Surrogate-model predictions

Pb2O3(100) (P21/c) with a CaF2(110) (Fm-3m) overlayer; estimated r2SCAN+rVV10; separation work 1.1 J/m^2
Sr2Ru3O10(100) (C2/m) with an Y3Ge5(010) (Fdd2) overlayer; estimated r2SCAN+rVV10; separation work 3.1 J/m^2
Si(111) (Fd-3m) with a Pm(0001) (P63/mmc) overlayer; estimated r2SCAN+rVV10 (remark: this method failed a lab check: work of separation); separation work 3.3 J/m^2
CoB(001) (Pnma) with an Ag(100) (Fm-3m) overlayer; estimated r2SCAN+rVV10; separation work 2.6 J/m^2